Surrogate-model predictions

estimated r²SCAN+rVV10 run on LaMg(100) [Pm-3m]/LaH2(110) [Fm-3m] interface finished: work of separation = 1.4 J/m²
estimated r²SCAN+rVV10 run on RuAl(100) [Pm-3m]/HoMg(110) [Pm-3m] interface finished: work of separation = 4.3 J/m²
estimated r²SCAN+rVV10 run on Pm-3m HfIr3(110) on R-3m RbErS2(0001) (remark: this method failed a lab check: work of separation) finished: work of separation = 0.5 J/m²
estimated r²SCAN+rVV10 run on Ir(110) [Fm-3m]/La2Hf2O7(110) [Fd-3m] interface (remark: this method failed a lab check: work of separation) finished: work of separation = 1.5 J/m²
estimated r²SCAN+rVV10 run on B-terminated MgB2(10−14) (aluminium diboride structure)/Na(110) interface (remark: this method has passed no lab check, and failed one on pairs that react) finished: work of separation = 1.1 J/m²
estimated r²SCAN+rVV10 run on NbSe2(0001) [P63/mmc]/Nb3Si2(100) [P4/mbm] interface finished: work of separation = 2.1 J/m²
estimated r²SCAN+rVV10 run on Fe(111) [Im-3m]/KHoS2(0001) [R-3m] interface (remark: this method failed a lab check: work of separation) finished: work of separation = 0.5 J/m²
estimated r²SCAN+rVV10 run on Co2B(101) [I4/mcm]/TlBiS2(10-14) [R-3m] interface (remark: this method failed a lab check: work of separation) finished: work of separation = 1.9 J/m²
estimated r²SCAN+rVV10 run on Pnma LaCrO3(100) on R3c BiFeO3(11-20) finished: work of separation = 2.7 J/m²
estimated r²SCAN+rVV10 run on I4/m Nb21S8(110) on P63/mmc Mg(10-10) finished: work of separation = 2.5 J/m²
estimated r²SCAN+rVV10 run on Si-terminated W5Si3(110) (W5Si3 structure)/Sc(0001) interface (remark: this method has passed no lab check, and failed one on pairs that react) finished: work of separation = 3.6 J/m²
estimated r²SCAN+rVV10 run on Tb(10-10) [P63/mmc]/WC(10-10) [P-6m2] interface finished: work of separation = 4.3 J/m²
estimated r²SCAN+rVV10 run on RuO2(101) (rutile structure)/Mo(110) interface (remark: this method has passed no lab check, and failed one on pairs that react) finished: work of separation = 4.5 J/m²
estimated r²SCAN+rVV10 run on PdAs2(110) [Pa-3]/AgInSe2(110) [I-42d] interface (remark: this method failed a lab check: work of separation) finished: work of separation = 1 J/m²
estimated r²SCAN+rVV10 run on LaCu2(0001) [P6/mmm]/TaN(11-20) [P-6m2] interface finished: work of separation = 3 J/m²
estimated r²SCAN+rVV10 run on Mo(110) [Im-3m]/MgNb2O6(100) [Pbcn] interface (remark: this method failed a lab check: work of separation) finished: work of separation = 1.1 J/m²
estimated r²SCAN+rVV10 run on ThRh3(111) [Pm-3m]/NbN(10-10) [P-6m2] interface finished: work of separation = 2.8 J/m²
estimated r²SCAN+rVV10 run on TiO(20-1) [C2/m]/TaMoN(001) [P4/nmm] interface finished: work of separation = 1.6 J/m²
estimated r²SCAN+rVV10 run on R-3m Pt2Te3(0001) on Pnma ZrPtGe(001) finished: work of separation = 1.4 J/m²
estimated r²SCAN+rVV10 run on BaBr2(100) [Pnma]/CaTe(100) [Fm-3m] interface finished: work of separation = 0.4 J/m²
estimated r²SCAN+rVV10 run on WB(110) (α-MoB structure)/K(110) interface (remark: this method has passed no lab check, and failed one on pairs that react) finished: work of separation = 1.2 J/m²
estimated r²SCAN+rVV10 run on CuCl(110) [F-43m]/CaF2(110) [Fm-3m] interface finished: work of separation = 0.5 J/m²
estimated r²SCAN+rVV10 run on PtTe(0001) [R-3m]/TaSi2(0001) [P6422] interface finished: work of separation = 1.4 J/m²
estimated r²SCAN+rVV10 run on Pm-3m HfIr3(111) on Fm-3m HgF2(110) (remark: this method failed a lab check: work of separation) finished: work of separation = 2.8 J/m²